Zn0.375Cd0.625Se/Al0.25Ga0.75As on In0.75Al0.25As(001) by ML-HSE06 + spin-orbit coupling → predicted E$_g$(Zn$_{0.375}$Cd$_{0.625}$Se) 1.56 eV
NiGeO$_2$ in P1 by ML-r²SCAN+U and HSE06 → max. e31,f (clamped film) 3.00 C/m²
V$_3$W$_5$Cu$_2$ in P-1 by ML-r2SCAN → elastic constant C$_{11}$ 386 GPa
Mg$_3$Ti$_2$Mo$_5$O$_{20}$ in Cm, evaluated at temperature T = 300 K by ML-r2SCAN → four-phonon percentage of the total scattering rate of heat-carrying phonons 7.9
Rb$_2$SrP$_2$O$_7$ in P2$_1$/c by ML-r2SCAN → maximum ω$_{LO}$(Γ) 1195 1/cm
Ni$_2$BaSe$_3$ in P2$_1$/m by ML-r²SCAN+rVV10 → average sound velocity 2.04 km/s
LaY$_2$Si$_2$ in I4/mmm by ML-r2SCAN → elastic constant C$_{44}$ 34.2 GPa
CsTmCoS$_3$ in Cmcm, evaluated at temperature T = 300 K by ML-r2SCAN → lattice thermal diffusivity α$_L$ 1.67 mm²/s